Estimates, from a fitted model

Columns: ML-estimated average volume per atom [Å^3]; ML-estimated heat conductivity [W m⁻¹ K⁻¹]; ML-estimated Young's modulus E [GPa]; ML-estimated bulk modulus [GPa]
Nb2Sc3Si3: 17.79 13 211 120
Yb2SrTe4: 33.3 1.0 49.7 42
SrNaPO4: 12.79 2.0 94 72
CrLiAg2C6O6: 14.64 1.9 37.2 32
V2Cs2Te3H9N3F6: 16.42 1.0 17.9 15
Ir2CdO4: 12.34 9 133 200
Y6Pd13Pb4: 19.24 13 91 110
TlH2C6S4N2Cl4: 18.24 1.2 15.0 11
LiBiW2O8: 12.86 1.6 103 90
MgAg3P2HO8: 11.90 0.9 67 78
AsH5C6S2O2: 12.59 2.1 14.4 11
YbCr2P2: 15.88 10 137 90
Ta6NaBHN14: 11.57 4.8 186 190
Bi16Ce9Cl3: 30.2 4.2 66 60
Zn7P10: 18.13 3.2 118 78
Ag2CdP2O7: 12.84 1.3 67 76
PS3N2F15: 14.80 1.0 11.3 8
Cu5Rb2H8Br8O6: 17.55 1.4 25.4 19
ErBa2I7 [P21/c, #14]: 42.8 0.39 21.7 18
Ag2K3Sb5S10: 26.3 0.71 27.9 22
Te9SBrNF5: 25.4 0.68 24.9 22
RbC6I4O2: 24.4 1.4 14.1 11
Ba1.6Ca0.4ErRuN6: 15.66 3.1 114 90
CsB13: 9.42 47 340 150
Pt3Ag3La3Nd2O12: 14.86 1.8 117 120
Ca2Cl2NiO10P4: 14.48 2.6 68 48
S2Mo3O13: 14.11 3.2 43.2 27
Nb3CsAs3O15: 15.09 2.4 96 51
FeKCs2F6 double perovskite: 18.53 1.4 43.1 37
NiH3NO5: 9.25 2.3 46.8 32
Mg2CoGeO6: 9.76 5.3 219 160
Os2AlGa: 13.62 59 288 260